Formula  Space group  Case  Method  Remark  Result
C14H15ClTa2O2Se  P-1  -  ML-HSE06  -  predicted band gap 3.44 eV
potassium indium oxide KIn3O5  Pnma  (1 0 1) facet  ML-r2SCAN  -  adsorption energy of OH by r2SCAN 1.00 eV
Sr-Cu-Fe compound Sr2CuFe7  P-4m2  -  ML-r2SCAN  -  plasma frequency 3.24 eV
hafnium technetium arsenide HfTcAs  I-4m2  -  ML-r2SCAN  -  bulk modulus 189 GPa
GeSeS  P21/c  H incorporated on the S sublattice (H_S)  ML-r2SCAN+rVV10 with HSE06 band edges  further charges may be stable  transition level above valence band (+1/0) 1.27 eV
MgZn3N2I2  Pbca  temperature: 300  ML-r2SCAN+rVV10  -  mean lattice thermal conductivity with one isotope of each element at 300 K by the Boltzmann equation in r2SCAN 0.91 W/(m K)
lithium iron copper sulfide Li2Fe5Cu3S10  P-1  Cu antisite on the S site (Cu_S), growth conditions giving the lowest defect formation energy  ML-r2SCAN with HSE06 band edges  further charges may be stable  formation energy with Fermi level in mid gap 1.80 eV
Ca-Ir-Ga compound CaIr2Ga2  P4/nmm  -  ML-r2SCAN  -  shear modulus 36.8 GPa
Pm-3m Ti3InN(110) on F-43m ZnSe(110)  -  -  ML-r2SCAN+rVV10  this method failed a lab check  work of separation 2.37 J/m²
amorphous Al27.8Hf11.4O53.5N7.3  -  -  ML-r2SCAN+rVV10  a learned potential made the glass  density 5.49 g/cm³
monolayer PdS2 on Cu(111)  -  -  ML-r2SCAN+rVV10  -  unrelaxed work of separation 1.29 J/m²
Zn0.1875Cd0.8125Se/Al0.375Ga0.625As0.625Sb0.375 on GaAs0.5Sb0.5(001)  -  -  ML-HSE06 with spin–orbit coupling  this method failed a lab check  electron barrier from the first layer into the second 0.76 eV
Y2(SeO4)3  R-3c  -  ML-HSE06  -  electronic permittivity 2.37
PmSc2SiGeO8(0 0 1) surface  P4/nmm  -  ML-r2SCAN  -  surface energy 1.02 J/m2
Y2MoSi3O12(1 0 0) surface  Pnma  -  ML-r2SCAN+rVV10  -  ionization energy 7.52 eV
a-SiO2/a-HfO2 (oxide layer: 75% P + 25% Sr)  -  -  ML-r2SCAN  a learned potential made the glass; this method failed a lab check; the HfO2 is largely crystalline  threshold shift -0.615 V
YGe3Sb6ClO15  C2/m  -  ML-r2SCAN  -  electronic permittivity by r2SCAN 4.24
Nb3I6F(0 0 1) surface  Cmce  -  ML-r2SCAN+rVV10  -  ionization energy 5.26 eV
La(001)/ZnO(11−20) (wurtzite type)  -  -  ML-r2SCAN+rVV10  this method failed a lab check  work of separation 2.48 J/m²
La14ScIn  P-3m1  -  ML-r2SCAN  -  phonon-limited resistivity at 300 K 159 μΩ cm
Rh2MoO6  Pbcn  -  ML-r2SCAN+U  -  predicted band gap 0.48 eV
lanthanum bismuth oxide LaBiO  C2/m  -  ML-HSE06  -  predicted band gap 0.00 eV
HgAl2S4  I-4  -  ML-r2SCAN+rVV10  -  bulk modulus 45.2 GPa
yttrium aluminum vanadium germanide YAlV6Ge3  R-3m  -  ML-r2SCAN  -  plasma frequency 2.36 eV